Approximate values from a learned model for materials that may not exist (not first-principles results):

We ran ML-HSE on CrMg₂SbO₆ in No. 11 and found that its electronic permittivity is 4.0.
We ran ML-r2SCAN+rVV10 with HSE06 band edges on Ti-terminated PbTiO₃(100) with a W(110) overlayer and found that its electron barrier is 0.4 eV.
When a neutral O vacancy in Na2CaGeO4 in Pc (O-rich) is calculated with ML-HSE, the defect formation energy is 4.2 eV.
We ran ML-r2SCAN+rVV10 on HfGeS4 in P3m1 and found that its hole mass is 1.0 m_e.
We ran ML-HSE on WBi₆Cu₆ZrO₂₀ in No. 2 and found that its estimated band gap is 3.0 eV.
We ran an ML model of a dielectric-dependent hybrid+SOC on a Sr₀.₅Pb₀.₅TiO₃/SrHfO₃ heterostructure on a (001) LaGaO₃ substrate (remark: this method failed a lab check) and found that its electron barrier from the first layer into the second is 2.3 eV.
We ran ML-r2SCAN+U on Ti₁₅Y₆La₂Cs₆O₄₂ in No. 15 and found that its mean electron mass is 4 m_e.
We ran ML-r²SCAN on V₃YO₉ in No. 15 and found that its static permittivity is 8.
We ran an ML model of a dielectric-dependent hybrid+SOC on a β-Al₁.₂₅Ga₀.₇₅O₃/β-Al₀.₂₅In₀.₅Ga₁.₂₅O₃ heterostructure on a (2̄01) β-Al₀.₅Ga₁.₅O₃ substrate (remark: this method failed a lab check) and found that its electron barrier from the first layer into the second is -1.2 eV.
We ran ML-HSE on VCa₄O₆ in No. 139 and found that its estimated band gap is 2.6 eV.
We ran ML-r²SCAN on Ni₁₃Al₁₂Nb₃Mn₈ in No. 12 and found that its shear modulus is 80 GPa.
When non-crystalline TiO2–ZnO–BaO–Ta2O5 (52.6 mol% TiO2, 25.3 mol% ZnO, 16.8 mol% BaO, 5.3 mol% Ta2O5) is calculated with ML-r2SCAN+rVV10 (remark: a learned potential made the glass), the formation energy is -3.0 eV/atom.
We ran ML-r2SCAN+rVV10 on Si₃Ca₂O₂S₆ in No. 164 and found that its bulk modulus is 34 GPa.
We ran ML-r2SCAN+rVV10 with HSE06 band edges on single-layer TiS₃ supported on Al(111) (remark: this method failed a lab check) and found that its electron barrier is 0.2 eV.
We ran ML-r²SCAN on Ca₂SrO₃ in No. 70 and found that its hole mass is 1.6 m_e.
We ran ML-r2SCAN with HSE06's shift on amorphous Si48Zr20Ge20Ir12 oxide (remark: a learned potential made the glass; this method failed a lab check) and found that its estimated Tauc gap is 5.1 eV.